Estimates from a network trained on simulations for real and hypothetical materials (not simulated directly)

BaCo4TlO7 (P1, triclinic) was studied in ML-r2SCAN+U, where its vibrational free energy at 100 K equals 50.3 meV/atom.

Within ML-r2SCAN, Ba3Pd2Mo4 (C2/m, monoclinic) is found to have a stiffness coefficient c44 of 21.1 GPa.